Machine-learning estimates, not calculations

1. NbIr3(100)/c-BN(100): ML-estimated r2SCAN+rVV10 (remark: this method failed a lab check: work of separation) work of separation 3.69 J m⁻²